Learned estimates of DFT results for known or invented materials (not calculations).

Formula	Space group	Functional	Remark	Result
RuO2/diamond(100) Schottky junction	-	ML-r²SCAN with HSE06 band edges	this method failed a lab check	electron barrier 3.91 eV
amorphous Al0.9Be0.1O1.24N0.14 on Si	-	ML-r²SCAN with hybrid band edges	a learned potential made the glass; this method failed a lab check	electron barrier 1.49 eV
ordered Mg0.75Cd0.25Se0.125S0.875	P3m1	ML-r²SCAN and r²SCAN+rVV10	-	electronic permittivity 4.28
C49-structured TiSi2(010)–Rh(001) interface	-	ML-r²SCAN+rVV10	this method failed a lab check	work of separation 5.21 J/m²
WPd6Pt	I4/mmm	ML-DFT (r2SCAN)	-	bulk modulus 218 GPa
crystalline Ta3AlN4 on a-ZrO2	-	ML-DFT (r2SCAN)	a learned potential made the glass	unrelaxed work of separation 2.29 J/m²
GaPbNaF6	P312	ML-DFT (r2SCAN)	-	formation energy -2.86 eV/atom
1L-SnSe2 contacted by TaN(110)	-	ML-r²SCAN+rVV10	-	unrelaxed work of separation 5.54 J/m²